A fitted model's guesses for possibly hypothetical materials (not first-principles results):

When the (100) surface of Ti3ZnC (C2/m) is calculated with an ML model of the study of adsorption in HSE06 (starting from r²SCAN's structures), the hybrid-DFT (HSE06) adsorption energy for *H is -1.24 eV.
When bilayer ZnAl2S4 is calculated with ML-r²SCAN+rVV10 (remark: this method failed a lab check), the separation work is 0.449 J/m^2.
We ran ML-DD-RSH-CAM on a S$_{O}$ center in Bi$_2$O$_2$(SeO$_4$) (Ccce, orthorhombic) (remark: further charges may be stable) and found that its charge-state transition level (+1/0) referenced to the VBM is 2.17 eV.
When the In$_{0.75}$Al$_{0.25}$As$_{0.9375}$Sb$_{0.0625}$–Ga$_{0.5}$Al$_{0.5}$As heterointerface, coherently strained to (001)-oriented GaAs is calculated with ML-HSE06 with spin–orbit coupling (remark: this method failed a lab check), the conduction band step from In$_{0.75}$Al$_{0.25}$As$_{0.9375}$Sb$_{0.0625}$ to Al$_{0.5}$Ga$_{0.5}$As is 0.67 eV.